# Properties predicted by machine learning for possibly hypothetical materials

## C13H9ClN2O4 in P-1, #2
ML-r2SCAN+rVV10 results
hole mass: 9 m_e

## Sr5Cr3O14 in Cc
ML-r²SCAN results
hole mass: 19 m_e

## BiEr3(BO3)4 in R32, #155
ML-r²SCAN results
hole mass: 2.7 m_e

## TlCoGeS3 in P21/m, #11
ML-r²SCAN results
hole mass: 1.4 m_e

## RbLiRh10Se16 in P21/m
ML-r²SCAN results
hole mass: 2.4 m_e

## CuAlBr3F in P1
ML-r2SCAN+rVV10 results
hole mass: 8 m_e

## Y2H2ICl3 in P3m1, #156
ML-r2SCAN+rVV10 results
hole mass: 1.5 m_e

## C5H15BiO7P2 in P-1, #2
ML-r2SCAN+rVV10 results
hole mass: 5 m_e